crystal & space group & case & method & remark & transition level above valence band (+1/0) [eV] \\
\hline
InP & P63mc & O-for-P substitution & ML-r2SCAN+rVV10 with HSE06 band edges & further charges may be stable & 1.08 \\
Zn2TeS & P-4m2 & S-on-Zn antisite defect & ML-r2SCAN+rVV10 with HSE06 band edges & further charges may be stable & 0.12 \\
C2HN3PbS & Pbca & H on N's site & ML-DD-RSH-CAM & further charges may be stable & 1.94 \\
Li2TaNbO6 & R3 & N-for-O substitution & ML-r2SCAN with HSE06 band edges & further charges may be stable & 2.00 \\
Sr2Zn2O2SeS & P3m1 & La-for-Sr substitution & ML-HSE06 & further charges may be stable & 3.14 \\
MgAuScO3 & P21/m & interstitial Au & ML-DD-RSH-CAM & further charges may be stable & 2.37 \\
Mg4P6N12S & I-43m & F on S's site & ML-r2SCAN with HSE06 band edges & further charges may be stable & 3.70 \\
Zn3MgSb2O9 & P63/mmc & Sb vacancy & ML-r2SCAN with HSE06 band edges & further charges may be stable & 1.21 \\